Estimated by a model fitted to DFT

surrogate r2SCAN+rVV10 run on hafnium trisulfide (001) (P21/m) with a titanium disilicide (021) (Cmcm) overlayer (remark: this method failed a lab check: work of separation) finished: interfacial work of separation = 0.82 J/m^2
surrogate r2SCAN+rVV10 run on Pnma Ni2Si(001) on Fd-3m Bi2Ir2O7(110) finished: interfacial work of separation = 3.3 J/m^2
surrogate r2SCAN+rVV10 run on phosphorus(010) (Cmce) with an iridium oxide (100) (P42/mnm) overlayer (remark: this method failed a lab check: work of separation) finished: interfacial work of separation = 2.73 J/m^2
surrogate r2SCAN+rVV10 run on silicon(110) (Fd-3m) with a titanium aluminide (001) (P4/mmm) overlayer (remark: this method failed a lab check: work of separation) finished: interfacial work of separation = 4.37 J/m^2
surrogate r2SCAN+rVV10 run on sodium sulfide (111) (Fm-3m) with an YGa2(0001) (P6/mmm) overlayer (remark: this method failed a lab check: work of separation) finished: interfacial work of separation = 0.57 J/m^2
surrogate r2SCAN+rVV10 run on ruthenium monosilicide (100) (P213) with a sodium magnesium fluoride (101) (Pnma) overlayer finished: interfacial work of separation = 0.56 J/m^2
surrogate r2SCAN+rVV10 run on zirconium monosilicide (010) (Cmcm) with a scandium trialuminide (100) (Pm-3m) overlayer finished: interfacial work of separation = 2.65 J/m^2
surrogate r2SCAN+rVV10 run on tantalum nitride (11-20) (P-62m) with a tantalum digermanide (10-11) (P6222) overlayer finished: interfacial work of separation = 2.23 J/m^2
surrogate r2SCAN+rVV10 run on protactinium nitride (111) (Fm-3m) with a Ti2GaC(10-10) (P63/mmc) overlayer finished: interfacial work of separation = 2.53 J/m^2
surrogate r2SCAN+rVV10 run on neodymium oxytelluride (103) (I4/mmm) with a cobalt(10-10) (P63/mmc) overlayer (remark: this method failed a lab check: work of separation) finished: interfacial work of separation = 1.63 J/m^2
surrogate r2SCAN+rVV10 run on Ga(010) on TaN(11−20) (ε-TaN structure) (remark: this method has passed no lab check, and failed one on pairs that react) finished: interfacial work of separation = 1.44 J/m^2
surrogate r2SCAN+rVV10 run on NbIr3(110) (Pm-3m) with a dihafnium silicide (211) (I4/mcm) overlayer finished: interfacial work of separation = 5.76 J/m^2